Estimated by a model fitted to DFT

{"formula": "Ca4As2O(001) (I4/mmm) covered by Ga3PO7(11-20) (R3m)", "xc": "ML-estimated r²SCAN+rVV10", "work of separation [J m-2]": 2.5}
{"formula": "C2/c YNbO4(010) on R-3m Bi2Te3(0001)", "xc": "ML-estimated r²SCAN+rVV10", "work of separation [J m-2]": 0.26}
{"formula": "HfS2(0001) (P-3m1) covered by RbSmS2(10-11) (R-3m)", "xc": "ML-estimated r²SCAN+rVV10", "work of separation [J m-2]": 0.24}
{"formula": "B6P(0001) (R-3m) covered by SrMg2N2(0001) (P-3m1)", "xc": "ML-estimated r²SCAN+rVV10", "work of separation [J m-2]": 2.05}
{"formula": "CuAu(110) (P4/mmm) covered by RuAl(100) (Pm-3m)", "xc": "ML-estimated r²SCAN+rVV10", "work of separation [J m-2]": 3.64}
{"formula": "Si(110) (Fd-3m) covered by TaSi2(10-10) (P6_422)", "xc": "ML-estimated r²SCAN+rVV10", "remark": "this method failed a lab check: work of separation", "work of separation [J m-2]": 2.9}
{"formula": "GaP(110) (F-43m) covered by Yb(111) (Fm-3m)", "xc": "ML-estimated r²SCAN+rVV10", "remark": "this method failed a lab check: work of separation", "work of separation [J m-2]": 1.69}
{"formula": "MgSc2S4(110) (Fd-3m) covered by SiTe2(10-10) (P-3m1)", "xc": "ML-estimated r²SCAN+rVV10", "remark": "this method failed a lab check: work of separation", "work of separation [J m-2]": 0.37}
{"formula": "ScGe(001) (Cmcm) covered by Er(10-10) (P6_3/mmc)", "xc": "ML-estimated r²SCAN+rVV10", "work of separation [J m-2]": 2.34}
{"formula": "Cu3Sn(001) (Pmmn) covered by Cu(100) (Fm-3m)", "xc": "ML-estimated r²SCAN+rVV10", "work of separation [J m-2]": 2.47}
{"formula": "YPt2(110) (Fd-3m) covered by MgAu(110) (Pm-3m)", "xc": "ML-estimated r²SCAN+rVV10", "work of separation [J m-2]": 2.34}
{"formula": "CaCd2P2(10-11) (P-3m1) covered by YOF(0001) (R-3m)", "xc": "ML-estimated r²SCAN+rVV10", "work of separation [J m-2]": 0.42}
{"formula": "Y2BiO2(001) (I4/mmm) covered by TmTl(110) (Pm-3m)", "xc": "ML-estimated r²SCAN+rVV10", "work of separation [J m-2]": 1.99}
{"formula": "P6/mmm NbB2(11-20) on Pm-3m SrTl(110)", "xc": "ML-estimated r²SCAN+rVV10", "work of separation [J m-2]": 2.07}
{"formula": "LaTe(100) (Fm-3m) covered by Ta3S2(010) (Aem2)", "xc": "ML-estimated r²SCAN+rVV10", "work of separation [J m-2]": 1.22}
{"formula": "MoO3(100) (Pnma) covered by NbPd3(101) (I4/mmm)", "xc": "ML-estimated r²SCAN+rVV10", "remark": "this method failed a lab check: work of separation", "work of separation [J m-2]": 2.75}
{"formula": "LaMg3(110) (Fm-3m) covered by ThP(100) (Fm-3m)", "xc": "ML-estimated r²SCAN+rVV10", "work of separation [J m-2]": 1.5}
{"formula": "PbTiO3(100) (P4mm) covered by ZrAl3(001) (I4/mmm)", "xc": "ML-estimated r²SCAN+rVV10", "remark": "this method failed a lab check: work of separation", "work of separation [J m-2]": 2.23}
{"formula": "TiO2(101) (I4_1/amd) covered by InPO4(010) (Cmcm)", "xc": "ML-estimated r²SCAN+rVV10", "work of separation [J m-2]": 0.72}
{"formula": "MgTe2(100) (Pa-3) covered by Al(111) (Fm-3m)", "xc": "ML-estimated r²SCAN+rVV10", "remark": "this method failed a lab check: work of separation", "work of separation [J m-2]": 0.89}
{"formula": "PtF4(010) (Fdd2) covered by Ti2InN(0001) (P6_3/mmc)", "xc": "ML-estimated r²SCAN+rVV10", "remark": "this method failed a lab check: work of separation", "work of separation [J m-2]": 7.53}
{"formula": "SeO2(100) (P4_2/mbc) covered by Ru(10-10) (P6_3/mmc)", "xc": "ML-estimated r²SCAN+rVV10", "remark": "this method failed a lab check: work of separation", "work of separation [J m-2]": 1.53}
{"formula": "BaCO3(101) (Pnma) covered by HfSiO4(101) (I4_1/amd)", "xc": "ML-estimated r²SCAN+rVV10", "work of separation [J m-2]": 1.42}
{"formula": "ZnS(110) (F-43m) covered by NiB(010) (Cmcm)", "xc": "ML-estimated r²SCAN+rVV10", "remark": "this method failed a lab check: work of separation", "work of separation [J m-2]": 0.94}